{"formula": "Mg₂Mn₃AgPd₁₂Pt₆", "sg": "I4/mmm", "xc": "ML-r2SCAN", "crystal binding energy relative to isolated atoms [eV atom⁻¹]": 4.5}
{"formula": "AgNbF6", "sg": "R-3", "xc": "ML-r2SCAN+rVV10", "crystal binding energy relative to isolated atoms [eV atom⁻¹]": 4.8}
{"formula": "BaInGa₃", "sg": "P4̄2m", "xc": "ML-r2SCAN+rVV10", "crystal binding energy relative to isolated atoms [eV atom⁻¹]": 3.3}
{"formula": "Ca₂HfNbN₄", "sg": "P2/m", "xc": "ML-r2SCAN", "crystal binding energy relative to isolated atoms [eV atom⁻¹]": 6.1}